Surrogate-model predictions

sinoite (Si2N2O), Cl_O-Ca_Si associate / ML-estimated HSE06 (remark: shallow levels aren't counted) / charge-state transition level (−3/−1) referenced to the VBM: 5.88 eV
alpha-quartz SiO2, K_i-V_Si associate / ML-estimated HSE06 / binding energy for neutral defects (> 0 is attractive): 6.55 eV